ML-r²SCAN+rVV10 with HSE06 band edges predicts that R-3m BaTiF6(11-20) on P212121 GeF2(011) has a valence band offset (BaTiF₆ relative to GeF₂) of -3.25 eV.
ML-r²SCAN+rVV10 with HSE06 band edges predicts that a RbO (013) [Immm]/Ge (110) [Fd3̄m] heterostructure has a valence band offset (RbO relative to Ge) of -0.89 eV.
ML-r²SCAN+rVV10 with HSE06 band edges gives Fm-3m Mg2Ge(111) on P-3m1 La2O2S(0001) a valence band offset (Mg₂Ge relative to La₂O₂S) of 3.13 eV.
ML-r²SCAN+rVV10 with HSE06 band edges predicts that a GeO₂ (110) [P4₂/mnm]/SrS (100) [Fm3̄m] heterostructure has a valence band offset (GeO₂ relative to SrS) of -2.80 eV.
ML-r²SCAN+rVV10 with HSE06 band edges predicts that a NaI (100) [Fm3̄m]/V₂O₅ (001) [P2₁/m] heterostructure has a valence band offset (NaI relative to V₂O₅) of 2.48 eV.
ML-r²SCAN+rVV10 with HSE06 band edges predicts that F-43m CuBr(110) on Fd-3m Si(100) has a valence band offset (CuBr relative to Si) of -0.51 eV.
ML-r²SCAN+rVV10 with HSE06 band edges gives a Cu₂MgSiS₄ (010) [Pmn2₁]/LiI (111) [Fm3̄m] heterostructure a valence band offset (Cu₂MgSiS₄ relative to LiI) of 0.13 eV.
ML-r²SCAN+rVV10 with HSE06 band edges gives a Sr₃As₄ (010) [Fdd2]/RbErO₂ (0001) [R3̄m] heterostructure (remark: 4f levels left out) a valence band offset (Sr₃As₄ relative to RbErO₂) of 0.14 eV.